Approximate values from a learned model for real and hypothetical materials.

ML-r²SCAN+rVV10 run on triclinic Al2SeS5 [P1, triclinic] (remark: without LO-TO splitting) finished: highest optical phonon frequency at Γ = 519 cm^-1
ML-r²SCAN run on monoclinic LaYCr2C3 [Cm, monoclinic] (remark: without LO-TO splitting) finished: highest optical phonon frequency at Γ = 740 cm^-1
ML-r²SCAN run on orthorhombic GaIrS [Pmn2_1, orthorhombic] (remark: without LO-TO splitting) finished: highest optical phonon frequency at Γ = 424 cm^-1
ML-r²SCAN run on triclinic La3AlO6 [P-1, triclinic] (remark: without LO-TO splitting) finished: highest optical phonon frequency at Γ = 764 cm^-1
ML-r²SCAN+rVV10 run on tetragonal BaTe3 [P-42_1m, tetragonal] (remark: without LO-TO splitting) finished: highest optical phonon frequency at Γ = 170 cm^-1
ML-r²SCAN+rVV10 run on tetragonal Sr2CdO2I2 [I4/mmm, tetragonal] (remark: without LO-TO splitting) finished: highest optical phonon frequency at Γ = 437 cm^-1
ML-r²SCAN run on SrCaAg2Pd2F12 [P-1] (remark: without LO-TO splitting) finished: highest optical phonon frequency at Γ = 522 cm^-1
ML-r²SCAN run on orthorhombic Cs2KBiF6 [Pnnm, orthorhombic] (remark: without LO-TO splitting) finished: highest optical phonon frequency at Γ = 451 cm^-1